Machine-learning estimates, not calculations

Within estimated r2SCAN+rVV10, a trigonal SnSe2(0001)/rhombohedral RbErO2(0001) junction is found to have an ideal work of separation of 0.4 J/m^2.
an orthorhombic Cu3Ge(100)/CsCl-type PrMg(100) junction was studied in estimated r2SCAN+rVV10, where its ideal work of separation equals 2.21 J/m^2.
an orthorhombic YGe3(010)/monoclinic CuAl(10-1) junction was studied in estimated r2SCAN+rVV10, where its ideal work of separation equals 2.55 J/m^2.
a chalcopyrite MgGeP2(100)/cubic CuCl(110) junction was studied in estimated r2SCAN+rVV10, where its ideal work of separation equals 0.98 J/m^2.
the Al(111)/HfO2(−111) (baddeleyite structure) interface was studied in estimated r2SCAN+rVV10 (remark: this method failed a lab check: a work of adhesion's change between two substrates), where its ideal work of separation equals 0.97 J/m^2.
Within estimated r2SCAN+rVV10, a monoclinic Pt6Si5(001)/orthorhombic InS(101) junction (remark: this method failed a lab check: work of separation) is found to have an ideal work of separation of 1.55 J/m^2.
a rock-salt ThGe(100)/cubic YbHg(111) junction was studied in estimated r2SCAN+rVV10, where its ideal work of separation equals 1.77 J/m^2.
Within estimated r2SCAN+rVV10, a hexagonal Sc5Si3(0001)/hexagonal Ta2AlC(0001) junction is found to have an ideal work of separation of 4.04 J/m^2.
a cubic Pd3Sn(110)/tetragonal WSi2(110) junction was studied in estimated r2SCAN+rVV10, where its ideal work of separation equals 3.74 J/m^2.
Within estimated r2SCAN+rVV10, P4/mmm NbRu(101) on I4/mmm NbPd3(101) is found to have an ideal work of separation of 4.99 J/m^2.
Pm-3m MgPd(111) on P-3m1 Mg3Sb2(0001) was studied in estimated r2SCAN+rVV10 (remark: this method failed a lab check: work of separation), where its ideal work of separation equals 2.38 J/m^2.
an antifluorite K2S(110)/TiO2(101) [I41/amd] junction was studied in estimated r2SCAN+rVV10, where its ideal work of separation equals 0.75 J/m^2.
Within estimated r2SCAN+rVV10, an orthorhombic SrCO3(101)/orthorhombic GeAsSe(001) junction is found to have an ideal work of separation of 0.26 J/m^2.
a cubic LuS(100)/hexagonal La(0001) junction was studied in estimated r2SCAN+rVV10, where its ideal work of separation equals 1.59 J/m^2.
Within estimated r2SCAN+rVV10, a cubic Laves phase YRh2(111)/hexagonal Ru(0001) junction is found to have an ideal work of separation of 3.86 J/m^2.
Within estimated r2SCAN+rVV10, P6/mmm YCu5(10-10) on P3221 SiO2(10-10) (remark: this method failed a lab check: work of separation) is found to have an ideal work of separation of 3.34 J/m^2.
Within estimated r2SCAN+rVV10, Cmcm ScGe(001) on F-43m InSb(110) (remark: this method failed a lab check: work of separation) is found to have an ideal work of separation of 1.03 J/m^2.
Within estimated r2SCAN+rVV10, Fm-3m ThN(100) on P63mc AlN(11-20) (remark: this method failed a lab check: work of separation) is found to have an ideal work of separation of 3.06 J/m^2.
Within estimated r2SCAN+rVV10, a cubic SrHg(110)/cubic RuSi(110) junction (remark: this method failed a lab check: work of separation) is found to have an ideal work of separation of 2.21 J/m^2.
an orthorhombic CaTi2O4(021)/bcc Cs(110) junction was studied in estimated r2SCAN+rVV10, where its ideal work of separation equals 0.79 J/m^2.
Within estimated r2SCAN+rVV10, Pm-3m TiIr3(110) on Pmc21 AlInN2(100) [wurtzite (11-20)] (remark: this method failed a lab check: work of separation) is found to have an ideal work of separation of 2.7 J/m^2.
Within estimated r2SCAN+rVV10, a CdI2-type PdTe2(0001)/hexagonal Nb3S4(11-20) junction is found to have an ideal work of separation of 0.58 J/m^2.
Within estimated r2SCAN+rVV10, a tetragonal Ta2Si(112)/rhombohedral SnSb2Te4(0001) junction (remark: this method failed a lab check: work of separation) is found to have an ideal work of separation of 2.13 J/m^2.
Within estimated r2SCAN+rVV10, a hexagonal NiAs(10-10)/D019 Ti3Al(0001) junction is found to have an ideal work of separation of 3.25 J/m^2.